Estimated by a model fitted to DFT

With ML-r2SCAN+rVV10, we obtain for R-3c Al2O3(0001) on P63mc CdBr2(0001) a W$_{sep}$ of 0.34 J/m^2.
Calculations on cubic Ir$_3$Ge$_7$(100) with a cubic ScSb(100) overlayer with ML-r2SCAN+rVV10 yield a W$_{sep}$ of 1.31 J/m^2.
With ML-r2SCAN+rVV10, we obtain for Au(001) on AlN(11−20) (wurtzite structure) (remark: this method failed its lab check) a W$_{sep}$ of 1.49 J/m^2.
Calculations on orthorhombic SrH$_2$(100) with a hexagonal WN(0001) overlayer with ML-r2SCAN+rVV10 (remark: this method failed a lab check: work of separation) yield a W$_{sep}$ of 2.43 J/m^2.
With ML-r2SCAN+rVV10, we obtain for orthorhombic Ag$_2$GeO$_3$(001) with a monoclinic Y$_2$SiO$_5$(20-1) overlayer a W$_{sep}$ of 1.47 J/m^2.
Calculations on cubic YIr$_2$(111) with a hexagonal Mg(10-10) overlayer with ML-r2SCAN+rVV10 yield a W$_{sep}$ of 2.87 J/m^2.
Calculations on cubic Ag(110) with a cubic BaNbO$_3$(100) overlayer with ML-r2SCAN+rVV10 yield a W$_{sep}$ of 1.31 J/m^2.
With ML-r2SCAN+rVV10, we obtain for hexagonal TaGe$_2$(10-11) with a hexagonal YCu$_5$(10-10) overlayer a W$_{sep}$ of 2.71 J/m^2.
Calculations on tetragonal Ca$_4$Sb$_2$O(001) with an orthorhombic AuSn$_4$(110) overlayer with ML-r2SCAN+rVV10 (remark: this method failed a lab check: work of separation) yield a W$_{sep}$ of 0.85 J/m^2.
Calculations on tetragonal GeO$_2$(110) with a tetragonal CoSn$_2$(101) overlayer with ML-r2SCAN+rVV10 (remark: this method failed a lab check: work of separation) yield a W$_{sep}$ of 0.94 J/m^2.
With ML-r2SCAN+rVV10, we obtain for cubic Nb$_3$Ge(100) with a tetragonal Nb$_5$Te$_4$(100) overlayer a W$_{sep}$ of 1.53 J/m^2.
With ML-r2SCAN+rVV10, we obtain for Fm-3m CoSi2(110) on P63/mmc Tc(10-11) a W$_{sep}$ of 4.74 J/m^2.
Calculations on Pm-3m HoTl(111) on Pm-3m Ti3InN(111) with ML-r2SCAN+rVV10 yield a W$_{sep}$ of 2.64 J/m^2.
Calculations on hexagonal K$_3$Bi(0001) with a trigonal PbSb$_2$O$_6$(11-20) overlayer with ML-r2SCAN+rVV10 yield a W$_{sep}$ of 0.97 J/m^2.
With ML-r2SCAN+rVV10, we obtain for cubic Pb(100) with a hexagonal BaAg$_5$(10-10) overlayer a W$_{sep}$ of 1.25 J/m^2.
With ML-r2SCAN+rVV10, we obtain for cubic Bi$_4$Ge$_3$O$_{12}$(110) with a tetragonal FePt(100) overlayer (remark: this method failed a lab check: work of separation) a W$_{sep}$ of 1.59 J/m^2.
Calculations on orthorhombic SiS$_2$(100) with a trigonal MgCl$_2$(0001) overlayer with ML-r2SCAN+rVV10 yield a W$_{sep}$ of 0.11 J/m^2.
With ML-r2SCAN+rVV10, we obtain for orthorhombic Hf$_3$AlN(001) with a tetragonal NbP(001) overlayer a W$_{sep}$ of 3.91 J/m^2.
Calculations on cubic TmTl(111) with a cubic CoGa(111) overlayer with ML-r2SCAN+rVV10 yield a W$_{sep}$ of 3.12 J/m^2.
Calculations on Pm-3n V3Si(100) on R-3m MgCN2(11-20) with ML-r2SCAN+rVV10 (remark: this method failed a lab check: work of separation) yield a W$_{sep}$ of 1.28 J/m^2.
With ML-r2SCAN+rVV10, we obtain for cubic VN(100) with a hexagonal MoP(0001) overlayer a W$_{sep}$ of 4.04 J/m^2.
With ML-r2SCAN+rVV10, we obtain for Pb-terminated PbTiO$_3$(100) with a Ce(001) overlayer (remark: this method failed a lab check: a work of adhesion's change between two substrates) a W$_{sep}$ of 1.51 J/m^2.
With ML-r2SCAN+rVV10, we obtain for hexagonal BN(0001) with a cubic Ir(110) overlayer (remark: this method failed a lab check: work of separation) a W$_{sep}$ of 0.75 J/m^2.
With ML-r2SCAN+rVV10, we obtain for hexagonal CaAgP(10-10) with an InSe(0001) [P-6m2] overlayer a W$_{sep}$ of 0.66 J/m^2.
Calculations on B-terminated YB$_2$(0001) with a Pt(001) overlayer with ML-r2SCAN+rVV10 (remark: this method has passed no lab check, and failed one on pairs that react) yield a W$_{sep}$ of 5.29 J/m^2.
With ML-r2SCAN+rVV10, we obtain for orthorhombic PtF$_4$(100) with a cubic ThRh$_3$(100) overlayer (remark: this method failed a lab check: work of separation) a W$_{sep}$ of 4.74 J/m^2.
With ML-r2SCAN+rVV10, we obtain for P6422 TaSi2(0001) on Pm-3m BaSnO3(100) (remark: this method failed a lab check: work of separation) a W$_{sep}$ of 2.09 J/m^2.
Calculations on Fm-3m Au(100) on Pm-3n Nb3Te(100) with ML-r2SCAN+rVV10 yield a W$_{sep}$ of 3.26 J/m^2.
With ML-r2SCAN+rVV10, we obtain for hexagonal SrAgP(10-12) with a tetragonal RuO$_2$(101) overlayer (remark: this method failed a lab check: work of separation) a W$_{sep}$ of 1.69 J/m^2.
Calculations on Cmc21 Bi2SiO5(100) on P42/nmc ZrO2(100) with ML-r2SCAN+rVV10 yield a W$_{sep}$ of 1.61 J/m^2.
With ML-r2SCAN+rVV10, we obtain for tetragonal Ba$_3$SiO$_5$(110) with a monoclinic BiO$_2$(100) overlayer a W$_{sep}$ of 1.48 J/m^2.
With ML-r2SCAN+rVV10, we obtain for cubic Ca$_3$SnO(110) with a trigonal Ta$_2$C(0001) overlayer (remark: this method failed a lab check: work of separation) a W$_{sep}$ of 1.42 J/m^2.